Estimates, from a fitted model

For each compound: ML-estimated Debye temperature θ_D [K]; ML-estimated room-temperature thermal conductivity [W/(m K)]; ML-estimated volume per atom [Å^3]; ML-estimated bulk modulus B [GPa]; ML-estimated melting point [K]
Ni12Mo = 445 30 11.2 200 1600
cubic PrAgFe4 (F-43m) = 279 10 16.2 100 1400
I4/mcm Zr2P = 377 14 18.7 140 2400
NaLiO = 631 6.3 11.0 62 1300
Dy2CdGe2 = 291 14 22 80 1700
GaIO = 199 3.5 24 30 1100
Ce0.65Ho0.35 = 138 7.9 33 25 1100
DyZnSn2 = 242 25 23 67 1200
Co1.49Ni0.6Mn1.01Ge0.9 = 393 21 12.1 170 1400
CaFeNiSb2 = 233 9 20 64 1200
Li3CeZn2AsS8 = 302 1.3 21 43 1100
MnSn = 295 8 18.7 62 1100
HgZn3S4 = 271 2.2 21 72 1500
NaSi3NiPO10 = 553 2.8 12.4 70 1400
Ni4P6Pd7 = 263 15 12.9 170 1200
Sr2Mn2CuP2O2 = 314 2.5 16.2 75 1600
Co6Nb6C = 411 3.5 13.5 240 1700
Zn2InCuO4 = 380 8 12.6 140 1700
ZrSiPd = 440 8 16.3 170 2100
Cs2CrTeH6O10 = 221 1.0 14.1 22 660
Pd0.6In0.18Pb0.06Sn0.16 = 229 17 17.2 130 1200
CeRuEu2 = 132 3.8 31 30 950
La3Cu4P4O2 = 331 5.4 17.0 90 1600
R-3 Re2Ge4S8 = 228 3.0 22 28 1100